Estimated by a model fitted to DFT

Within surrogate r²SCAN+rVV10, Fm-3m LaTe(100) on Pnma Pt3Ge2(100) is found to have a work of separation of 2.25 J/m². Within surrogate r²SCAN+rVV10, tetragonal TaMoN(001) covered by tetragonal Ni₃P(100) is found to have a work of separation of 2.41 J/m². Within surrogate r²SCAN+rVV10, R32 Ni3Se2(01-12) on Pnnm FeSe2(101) (remark: this method failed a lab check: work of separation) is found to have a work of separation of 0.52 J/m². Within surrogate r²SCAN+rVV10, hexagonal Tc(101̄0) covered by orthorhombic YGe(111) is found to have a work of separation of 3.21 J/m². α-Ga(100) covered by tetragonal Ta₂B(101) was studied in surrogate r²SCAN+rVV10, where its work of separation equals 3.54 J/m². Pn-3m Cu2O(111) on 4H SiC(0001)A was studied in surrogate r²SCAN+rVV10, where its work of separation equals 2.96 J/m². Pb(111) bonded to ZrC(110) (rock salt type) was studied in surrogate r²SCAN+rVV10 (remark: this method has passed no lab check, and failed one on pairs that react), where its work of separation equals 2.18 J/m². trigonal Ag₂BaS₂(101̄1) covered by rock-salt InTe(100) was studied in surrogate r²SCAN+rVV10 (remark: this method failed a lab check: work of separation), where its work of separation equals 0.51 J/m². Within surrogate r²SCAN+rVV10, InSe(0001) (P6₃/mmc) covered by hexagonal CdS(0001)A is found to have a work of separation of 0.27 J/m². Ru(0001) bonded to CdF₂(110) (fluorite type) was studied in surrogate r²SCAN+rVV10 (remark: this method failed a lab check: a work of adhesion's change between two substrates), where its work of separation equals 1.41 J/m². P4/mmm NbIr(110) on I41/amd MoB(001) was studied in surrogate r²SCAN+rVV10, where its work of separation equals 5.38 J/m². Within surrogate r²SCAN+rVV10, orthorhombic BaSiN₂(010) covered by cubic SrPd₂(110) (remark: this method failed a lab check: work of separation) is found to have a work of separation of 1.34 J/m². Pnma ThS2(001) on Cmcm SnSe(010) was studied in surrogate r²SCAN+rVV10, where its work of separation equals 0.58 J/m². Within surrogate r²SCAN+rVV10, orthorhombic VB(010) covered by fcc Co(111) is found to have a work of separation of 6.09 J/m². Within surrogate r²SCAN+rVV10, hexagonal PbI₂(0001) covered by rhombohedral LaCuO₃(011̄2) (remark: this method failed a lab check: work of separation) is found to have a work of separation of 0.36 J/m². Within surrogate r²SCAN+rVV10, P63/mmc Mg(10-10) on P42/nmc HfO2(101) (remark: this method failed a lab check: work of separation) is found to have a work of separation of 0.96 J/m². anti-Ruddlesden–Popper Ca₄Bi₂O(001) covered by tetragonal MgF₂(100) was studied in surrogate r²SCAN+rVV10, where its work of separation equals 0.75 J/m². tetragonal AgAlSe₂(101) covered by rock-salt NaI(110) was studied in surrogate r²SCAN+rVV10, where its work of separation equals 0.49 J/m². Within surrogate r²SCAN+rVV10, AlB2-type ThNi₂(0001) covered by hexagonal NiSb(101̄0) is found to have a work of separation of 3 J/m². Within surrogate r²SCAN+rVV10, Ca(001) bonded to SnO(001) (litharge type) (remark: this method failed a lab check: a work of adhesion's change between two substrates) is found to have a work of separation of 0.57 J/m². Cu3Au(111) on MgCO3(10−14) (calcite structure) was studied in surrogate r²SCAN+rVV10 (remark: this method failed a lab check: a work of adhesion's change between two substrates), where its work of separation equals 0.49 J/m². hexagonal AlN(112̄0) covered by cubic DyH₂(110) was studied in surrogate r²SCAN+rVV10 (remark: this method failed a lab check: work of separation), where its work of separation equals 1.54 J/m². tetragonal TiSb₂(101) covered by cubic ScB₁₂(110) was studied in surrogate r²SCAN+rVV10, where its work of separation equals 2.19 J/m². Within surrogate r²SCAN+rVV10, hexagonal Tc(101̄0) covered by orthorhombic IrSi(011) is found to have a work of separation of 4.04 J/m².